Ca8Rh2Pd [No. 8] | ML-r2SCAN | Im ε_inter at ħω = 0.75 eV: 41.4
V4InGeN2 [No. 187] | ML-r2SCAN | Im ε_inter at ħω = 0.75 eV: 48.4
Sc2NiSi3 [No. 59] | ML-r2SCAN | Im ε_inter at ħω = 0.75 eV: 33.4
CaLa4Ir [No. 11] | ML-r2SCAN | Im ε_inter at ħω = 0.75 eV: 51.0
NiPdAs6 [P-3m1] | ML-r2SCAN | Im ε_inter at ħω = 0.75 eV: 50.2
SrCa3Ni [P-1] | ML-r2SCAN | Im ε_inter at ħω = 0.75 eV: 44.7
Ba6IrGa [No. 38] | ML-r2SCAN | Im ε_inter at ħω = 0.75 eV: 33.4
Hf3Pb2N2 [R-3m] | ML-r2SCAN | Im ε_inter at ħω = 0.75 eV: 36.6
YPt4Ga2Al [No. 166] | ML-r2SCAN | Im ε_inter at ħω = 0.75 eV: 45.8
La6Zn5Sn [Cmmm] | ML-r2SCAN | Im ε_inter at ħω = 0.75 eV: 35.6
Ca6MgAu5 [No. 71] | ML-r2SCAN | Im ε_inter at ħω = 0.75 eV: 15.3
ScMnNb5CrRh [No. 8] | ML-r2SCAN | Im ε_inter at ħω = 0.75 eV: 74
La5Ga4Ge4Te5Au2 [No. 119] | ML-r2SCAN | Im ε_inter at ħω = 0.75 eV: 17.5
Ti3Rh2IrZn3 [No. 189] | ML-r2SCAN | Im ε_inter at ħω = 0.75 eV: 43.9
CaAu3Fe3 [No. 11] | ML-r2SCAN | Im ε_inter at ħω = 0.75 eV: 53
NiZrPtO [No. 216] | ML-r2SCAN | Im ε_inter at ħω = 0.75 eV: 38.0
SrRuRhP2 [No. 119] | ML-r2SCAN | Im ε_inter at ħω = 0.75 eV: 11.9
Ir2NiTe6 [C2/m] | ML-r2SCAN+rVV10 | Im ε_inter at ħω = 0.75 eV: 29.3
La3Mg4Sn [No. 191] | ML-r2SCAN | Im ε_inter at ħω = 0.75 eV: 47.3
CaIr4Au [No. 216] | ML-r2SCAN | Im ε_inter at ħω = 0.75 eV: 74
SnSbSe3O3 [No. 123] | ML-r2SCAN | Im ε_inter at ħω = 0.75 eV: 7.6
Ta5Rh2In4 [No. 55] | ML-r2SCAN | Im ε_inter at ħω = 0.75 eV: 46.3
RuFeNi2 [No. 139] | ML-r2SCAN | Im ε_inter at ħω = 0.75 eV: 58
NaV2C2 [No. 70] | ML-r2SCAN | Im ε_inter at ħω = 0.75 eV: 30.3
Ti2MoRh [No. 123] | ML-r2SCAN | Im ε_inter at ħω = 0.75 eV: 58
Mn2Zn15Ga2Fe [No. 160] | ML-r2SCAN | Im ε_inter at ħω = 0.75 eV: 67
SrNi4B [P6/mmm] | ML-r2SCAN | Im ε_inter at ħω = 0.75 eV: 46.8
Al24V15NiAu3 [C2/m] | ML-r2SCAN | Im ε_inter at ħω = 0.75 eV: 38.1
Mo3MnC [P4/nmm] | ML-r2SCAN | Im ε_inter at ħω = 0.75 eV: 60
Ag4ScSb [No. 216] | ML-r2SCAN | Im ε_inter at ħω = 0.75 eV: 39.2
Rh9LaAl2 [No. 123] | ML-r2SCAN | Im ε_inter at ħω = 0.75 eV: 76
Y3AlSi2 [No. 62] | ML-r2SCAN | Im ε_inter at ħω = 0.75 eV: 27.1